Machine-learning estimates, not calculations

Q: What does ML-r2SCAN+rVV10 give for δ-NbN(100) on a tetragonal PdHg(101) substrate?
A: The W_sep is 1.71 J m-2.

Q: What does ML-r2SCAN+rVV10 give for Pm-3m LaMg(111) on R-3m Ba3V2O8(0001) (remark: this method failed a lab check: work of separation)?
A: The W_sep is 1.34 J m-2.

Task: estimate the ML-r2SCAN+rVV10 result for Pm-3n Nb3Ge(111) on Cmcm FeAl6(001).
Answer: W_sep 3.87 J m-2

Task: estimate the ML-r2SCAN+rVV10 result for L12 VIr₃(100) on a cubic LaMg(100) substrate.
Answer: W_sep 4.25 J m-2

Task: estimate the ML-r2SCAN+rVV10 result for cubic LaCd(110) on an orthorhombic CsPbBr₃(010) substrate (remark: this method failed a lab check: work of separation).
Answer: W_sep 1.29 J m-2

Q: What does ML-r2SCAN+rVV10 give for hexagonal MnSb(101̄1) on a cubic Ge(110) substrate (remark: this method failed a lab check: work of separation)?
A: The W_sep is 1.74 J m-2.

Task: estimate the ML-r2SCAN+rVV10 result for rock-salt ThP(100) on a cubic LaRh₂(100) substrate.
Answer: W_sep 2.65 J m-2

Q: What does ML-r2SCAN+rVV10 give for orthorhombic FeB(001) on a monoclinic CuAl(001) substrate?
A: The W_sep is 3.2 J m-2.

Task: estimate the ML-r2SCAN+rVV10 result for B2 TbMg(100) on a M'-GdTaO₄(001) substrate (remark: this method failed a lab check: work of separation).
Answer: W_sep 2.13 J m-2

Task: estimate the ML-r2SCAN+rVV10 result for C15 YNi₂(111) on a MAX-phase V₂GaC(0001) substrate.
Answer: W_sep 3.63 J m-2

Q: What does ML-r2SCAN+rVV10 give for fcc Rh(100) on a tetragonal TaP(103) substrate?
A: The W_sep is 4.55 J m-2.

Q: What does ML-r2SCAN+rVV10 give for a film of Pb(111) on wurtzite-type GaN(112̄0) (remark: this method failed its lab check)?
A: The W_sep is 0.8 J m-2.

Task: estimate the ML-r2SCAN+rVV10 result for cubic MgAu(110) on an orthorhombic Sr₃As₄(010) substrate (remark: this method failed a lab check: work of separation).
Answer: W_sep 0.89 J m-2

Task: estimate the ML-r2SCAN+rVV10 result for tetragonal Cu₂ZnGeSe₄(101) on a cubic HfO₂(111) substrate.
Answer: W_sep 0.69 J m-2

Q: What does ML-r2SCAN+rVV10 give for α-V₂C(110) on a hexagonal LiPd(101̄1) substrate?
A: The W_sep is 3.18 J m-2.

Task: estimate the ML-r2SCAN+rVV10 result for γ′-Cu₃Al(100) on a hexagonal Cd(0001) substrate.
Answer: W_sep 1.72 J m-2

Q: What does ML-r2SCAN+rVV10 give for Cmcm TiSi2(010) on Fd-3m Si(110) (remark: this method failed a lab check: work of separation)?
A: The W_sep is 2.73 J m-2.

Q: What does ML-r2SCAN+rVV10 give for cubic YH₂(111) on a 4H SiC(0001)B substrate (remark: this method failed a lab check: work of separation)?
A: The W_sep is 2.97 J m-2.

Q: What does ML-r2SCAN+rVV10 give for a film of Au(111) on rock salt-type CaO(110) (remark: this method failed a lab check: a work of adhesion's change between two substrates)?
A: The W_sep is 1.12 J m-2.

Q: What does ML-r2SCAN+rVV10 give for tetragonal HgCdTe₂(112) [zincblende (110)] on a cubic Li₃Sb(110) substrate?
A: The W_sep is 1.16 J m-2.

Task: estimate the ML-r2SCAN+rVV10 result for cubic ScAl₃(111) on a cubic RuAl(111) substrate.
Answer: W_sep 4.62 J m-2

Task: estimate the ML-r2SCAN+rVV10 result for rock-salt NdS(100) on a hexagonal NbSe₂(0001) substrate.
Answer: W_sep 1.27 J m-2

Q: What does ML-r2SCAN+rVV10 give for cubic Mo₃Si(110) on a cubic Rb₂Se(111) substrate (remark: this method failed a lab check: work of separation)?
A: The W_sep is 0.96 J m-2.

Q: What does ML-r2SCAN+rVV10 give for P-6m2 NbN(10-10) on Fm-3m Fe3Al(100)?
A: The W_sep is 4.46 J m-2.